A fitted model's guesses for possibly hypothetical materials:

With ML-r2SCAN, we obtain for Y3Hf5Al8FeRu3 (P4/mmm) a formation energy per atom of -0.54 eV/atom. With ML-r2SCAN, we obtain for Ta3Pd2Sn (C2/m) a formation energy per atom of -0.22 eV/atom. Calculations on Pt (111) in contact with diamond-structured C (110) with ML-r2SCAN+rVV10 with HSE06 band edges yield an Ec − EF at the interface of 3.98 eV. With ML-r2SCAN+rVV10, we obtain for Y7ScSn2Se6 (R3m) a predicted E_gap of 0.00 eV. Calculations on Ta3NbCo7Au (R-3) with ML-r2SCAN yield a predicted E_gap of 0.00 eV. With ML-r2SCAN+rVV10 with HSE06 band edges, we obtain for cubic SrF2 (111) on top of orthorhombic PtGeSe (010) a valence band offset (SrF2 relative to PtGeSe) of -3.93 eV. Calculations on FeV2S6 (P-1) (300 K) with ML-r2SCAN+rVV10 yield a lattice thermal conductivity κ_pure of isotopically pure material of 7.5 W/m-K. Calculations on an amorphous SiO2/HfO2 gate stack with 75% Gd–25% Dy oxide dipole layer with ML-r2SCAN (remark: a learned potential made the glass; this method failed a lab check; the HfO2 is largely crystalline) yield a ΔVth of -0.433 V. Calculations on glassy Si11As11S78 (at.%) with an ML model of a learned potential yield a mass per unit volume of 2.09 g/cm3. With ML-r2SCAN, we obtain for MoNi12Zn3 (P4/mmm) a predicted E_gap of 0.00 eV. With ML-r2SCAN+U, we obtain for ZrFe4B3SbO15 (P2_12_12_1) a K0 of 183 GPa. With ML-r2SCAN, we obtain for Hf on a ZnS (110) substrate a specific interfacial energy of -0.80 J m-2. Calculations on the Ga0.7La0.3O0.91N0.39/InAlAs2 interface with ML-r2SCAN with hybrid band edges (remark: a learned potential made the glass; this method failed a lab check) yield a conduction band discontinuity (barrier for electrons) of 0.56 eV. With ML-HSE06, we obtain for a V_O center in C15H18N2O2Se (P-1) (remark: further charges may be stable) a charge-state transition level (+/0) referenced to the VBM of 0.30 eV. With an ML model of the study of adsorption in HSE06 (starting from r2SCAN+rVV10's structures), we obtain for AgSn2Sb3(010) surface (Cc) a HCOO adsorption energy (HSE06) of -1.00 eV. Calculations on Na5AmO5 (C2/m) with ML-r2SCAN yield a predicted E_gap of 0.75 eV.